Estimated by a model fitted to DFT

compound	space group	system	theory	remark	transition level below conduction band (-1/-3) [eV]
monoclinic HfO2	P21/c	N on O's site next to Sn on Hf's site	estimated DFT-HSE06	shallow levels aren't counted	0.7